Estimated by a model fitted to DFT

4H-CSi (P63mc), fluorine-beryllium pair (F_{C}–Be_{C}) | ML-estimated HSE06 hybrid DFT | binding energy of the complex ((Be_{C}–F_{C})⁰ formed from Be_{C}⁻¹ + F_{C}⁺¹, energy released on pairing) 2.3 eV
α-Al2O3 (R-3c), manganese-tantalum pair (Mn_{i}–Ta_{Al}) | ML-estimated HSE06 hybrid DFT | binding energy of the complex ((Ta_{Al}–Mn_{i})⁺⁶ formed from Ta_{Al}⁺² + Mn_{i}⁺⁴, energy released on pairing) -2.64 eV
GaInO4Zn (P2/m), nitrogen-aluminum pair (N_{i}–Al_{In}), atomically ordered alloy | ML-predicted HSE06 hybrid DFT | binding energy of the complex ((Al_{In}–N_{i})⁺¹ formed from Al_{In}⁰ + N_{i}⁺¹, energy released on pairing) 0.57 eV
O3Y2 (Ia-3), tungsten interstitial migration, bixbyite, 3+ charge state | surrogate r2SCAN meta-GGA | migration barrier 2.07 eV
bixbyite In2O3 (Ia-3), Mg on In's site next to Nb on In's site | surrogate HSE06 hybrid DFT | binding energy of the complex (neutral defects, energy released on pairing) 2.75 eV
Si2N2O (Cmc21), Li on Si's site next to Sc on Si's site | estimated HSE06 hybrid DFT | binding energy of the complex (neutral defects, energy released on pairing) 1.48 eV
Si (Fd-3m), Br migration by the interstitial mechanism, diamond-cubic, charge -1 | surrogate r2SCAN meta-GGA | migration barrier 1.08 eV
alpha-quartz SiO2 (P3221), As on O's site next to a vacancy of Si | surrogate HSE06 hybrid DFT | binding energy of the complex ((As_{O}–V_{Si})⁰ formed from As_{O}⁰ + V_{Si}⁰, energy released on pairing) 8.1 eV
Ge (Fd-3m), copper interstitial migration, diamond-cubic, 2+ charge state | ML-predicted HSE06 hybrid DFT | migration barrier 0.22 eV
AsGa (F-43m), oxygen interstitial migration, zinc-blende, 2- charge state | ML-estimated r2SCAN meta-GGA | migration barrier 1.71 eV
diamond (C), sodium-barium pair (Na_{i}–Ba_{C}) | ML-predicted HSE06 hybrid DFT | binding energy of the complex (Fermi energy at the valence band edge, energy released on pairing) 0.21 eV
HfO2 (Pca21), Se on O's site next to Zr on Hf's site | surrogate HSE06 hybrid DFT | binding energy of the complex ((Se_{O}–Zr_{Hf})⁺⁴ formed from Se_{O}⁺⁴ + Zr_{Hf}⁰, energy released on pairing) 0.08 eV
Ga2O3 (C2/m), iron interstitial migration, β-phase, neutral charge state | ML-HSE06 hybrid DFT | migration barrier 0.15 eV
AsB (F-43m), vanadium interstitial migration, zinc-blende, neutral charge state | surrogate r2SCAN meta-GGA | migration barrier 2.54 eV
ordered Hf0.5Zr0.5O2 (Pc), titanium-scandium pair (Ti_{Zr}–Sc_{Hf}), atomically ordered alloy | ML-HSE06 hybrid DFT | binding energy of the complex (neutral defects, energy released on pairing) 0.14 eV
2H-MoS2 (P63/mmc), Lu on Mo's site next to Nb on Mo's site | ML-estimated HSE06 hybrid DFT | binding energy of the complex ((Lu_{Mo}–Nb_{Mo})⁻¹ formed from Lu_{Mo}⁻¹ + Nb_{Mo}⁻¹ + h⁺, energy released on pairing) -0.14 eV
wurtzite GaN, copper-beryllium pair (Cu_{i}–Be_{i}) | ML-predicted HSE06 hybrid DFT | binding energy of the complex (neutral defects, energy released on pairing) 2.02 eV
rutile TiO2 (P42/mnm), Nb on Ti's site next to Zn on Ti's site | ML-estimated HSE06 hybrid DFT | binding energy of the complex ((Nb_{Ti}–Zn_{Ti})⁻² formed from Nb_{Ti}⁰ + Zn_{Ti}⁻², energy released on pairing) 0.1 eV
baddeleyite (O2Zr), niobium-lithium pair (Nb_{Zr}–Li_{Zr}) | ML-predicted HSE06 hybrid DFT (remark: shallow levels aren't counted) | transition level ε(−4/−3) measured from the VBM 5.07 eV
rhombohedral AlLaO3 (R-3c), tantalum-silicon pair (Ta_{Al}–Si_{Al}) | surrogate HSE06 hybrid DFT | binding energy of the complex ((Si_{Al}–Ta_{Al})⁺³ formed from Si_{Al}⁺¹ + Ta_{Al}⁺², energy released on pairing) -0.12 eV
B3 AlAs, carbon-sodium pair (C_{i}–Na_{Al}) | ML-HSE06 hybrid DFT | binding energy of the complex ((Na_{Al}–C_{i})⁺¹ formed from Na_{Al}⁰ + C_{i}⁺¹, energy released on pairing) 1.45 eV
CuAu-I ordered InGaAs2 (P-4m2), Lu on Ga's site next to interstitial N, an ordered alloy | ML-HSE06 hybrid DFT (remark: shallow levels aren't counted) | transition level ε(−1/0) measured from the VBM 0.49 eV
α-CaF2, titanium-sodium pair (Ti_{Ca}–Na_{Ca}) | ML-predicted HSE06 hybrid DFT (remark: shallow levels aren't counted) | transition level ε(+1/+2) measured from the VBM 0.6 eV
CTi (Fm-3m), vacancy-assisted diffusion of substitutional nickel on carbon sites, rock-salt | estimated r2SCAN meta-GGA | migration barrier 4.15 eV
LiO3Ta (R3c), arsenic interstitial migration, rhombohedral, 1+ charge state | ML-estimated r2SCAN meta-GGA | migration barrier 1.02 eV
MgO (Fm-3m), Ti on Mg's site next to Ti on Mg's site | ML-estimated HSE06 hybrid DFT | binding energy of the complex ((Ti_{Mg}–Ti_{Mg})⁺² formed from Ti_{Mg}⁺¹ + Ti_{Mg}⁺¹, energy released on pairing) -0.23 eV
h-BN, cobalt-aluminum pair (Co_{i}–Al_{B}) | ML-estimated HSE06 hybrid DFT (remark: shallow levels aren't counted) | transition level ε(0/+1) measured from the VBM 3.18 eV
HfSiO4 (I41/amd), Mo on Si's site next to interstitial K | surrogate HSE06 hybrid DFT | binding energy of the complex ((Mo_{Si}–K_{i})⁺¹ formed from Mo_{Si}⁰ + K_{i}⁺¹, energy released on pairing) 0.35 eV
zinc-blende ZnS (F-43m), Na on Zn's site next to interstitial Fe | ML-estimated HSE06 hybrid DFT | binding energy of the complex ((Na_{Zn}–Fe_{i})⁻¹ formed from Na_{Zn}⁻¹ + Fe_{i}⁰, energy released on pairing) 0.23 eV
GeO2 (P42/mnm), vacancy-assisted diffusion of substitutional bromine on oxygen sites, rutile, 1+ charge state | estimated r2SCAN meta-GGA | migration barrier 4.23 eV